BeIn2AgAsSe2S (space group Cm) was studied in ML-r²SCAN and r²SCAN+rVV10, where its static relative permittivity equals 11.4. Within ML-DFT-r2SCAN, (C4H8N10)Cl2·2H2O (space group P-1) is found to have a static relative permittivity of 4.65. Within ML-DFT-r2SCAN, Li2VTeO6 (space group Pnn2) is found to have a static relative permittivity of 17.2. BaLa3Cr3TiO12 (space group Pmmm) was studied in ML-r²SCAN+U, with HSE06's ε∞, where its static relative permittivity equals 32.4. Within ML-r²SCAN+U and HSE06, ThSn2GeO8 (space group I-42m) is found to have a static relative permittivity of 15.2. Hg2GeTe5Se5 (space group C222_1) was studied in ML-r²SCAN+rVV10, where its static relative permittivity equals 22.5. Within ML-r²SCAN+rVV10, AlS2 (space group C2) is found to have a static relative permittivity of 7.1. Within ML-DFT-r2SCAN, Ca7Mn(O2)8 (space group P1) is found to have a static relative permittivity of 10.9. Within ML-DFT-r2SCAN, Ba2YAsO6 (space group Fm-3m) is found to have a static relative permittivity of 19.2. Within ML-DFT-r2SCAN, CaZn7O8 (space group Cm) is found to have a static relative permittivity of 9.1. Within ML-r²SCAN+rVV10, Li2BaHg2Te4 (space group R-3m) is found to have a static relative permittivity of 15.8. Within ML-r²SCAN and r²SCAN+rVV10, Mg3AsBr3 (space group Pm-3m) is found to have a static relative permittivity of 11.5.